Values estimated by a neural network for possibly hypothetical materials (not calculations).

- CeTiSi (P4/nmm): ML-GGA-PBEsol predicted E_gap 0.00 eV
- Sr2In3Ge2 (C2/m): ML-r2SCAN meta-GGA predicted E_gap 0.00 eV
- CdZr6N4 (Cmcm): ML-r2SCAN meta-GGA predicted E_gap 0.00 eV
- SrLaHfZrO7 (Imma): ML-r2SCAN meta-GGA predicted E_gap 0.00 eV
- CuAgAl (R-3m): ML-r2SCAN meta-GGA predicted E_gap 0.00 eV
- GaTiN2 (R-3m): ML-DFT-LDA predicted E_gap 0.00 eV
- Zr8ON2 (P312): ML-r2SCAN meta-GGA predicted E_gap 0.00 eV
- InGa3S5 (C2): ML-r2SCAN meta-GGA predicted E_gap 2.51 eV
- Ca2Sc8Ti3Ga18Rh9 (P31m): ML-r2SCAN meta-GGA predicted E_gap 0.00 eV
- MnPt9Sn2 (P4/mmm): ML-r2SCAN meta-GGA predicted E_gap 0.00 eV
- CaF4As4 (P2_1/c): ML-r2SCAN meta-GGA predicted E_gap 1.61 eV
- TiSn15O32 (Fmmm): ML-r2SCAN meta-GGA predicted E_gap 1.99 eV